Estimates, from a fitted model

# ML-estimated thermal conductivity [W/(m K)]; ML-estimated enthalpy of formation [eV/atom]; ML-estimated Debye temperature θ_D [kelvin]; ML-estimated bulk modulus B [gigapascals]; ML-estimated shear modulus [GPa]
TiSO, 4.63 -2.31 440 90 46.4
GaGe3S8Tl, 1.00 -0.55 230 26.0 15.3
TiBeSe3, 1.81 -1.11 260 40.6 23.4
Ca2HgP2 (Cmc21), 1.66 -0.93 280 56 31.2
CsAgSe, 0.59 -0.83 140 21.5 10.4
Be0.95Zn0.05O, 42.5 -3.06 1100 199 129
Zr0.9Ti0.1CoSb, 11.9 -0.77 390 134 80
Ba0.95Sc0.05IrO3, 2.05 -1.89 310 136 47.8